Estimated by a model fitted to DFT

Fm-3m K2S(110) on Cmc21 Si2N2O(110); ML-r2SCAN+rVV10; work of separation 1.51 J/m²
rhombohedral Sb (0001) on an antifluorite Na2O (111) substrate; ML-r2SCAN+rVV10 (remark: this method failed a lab check: work of separation); work of separation 0.34 J/m²
Cr (110)/La2SiO5 (−101) interface; ML-r2SCAN+rVV10 (remark: this method failed a lab check: a work of adhesion's change between two substrates); work of separation 1.46 J/m²
V (110)/CoSi (110) interface; ML-r2SCAN+rVV10 (remark: this method has passed no lab check, and failed one on pairs that react); work of separation 4.43 J/m²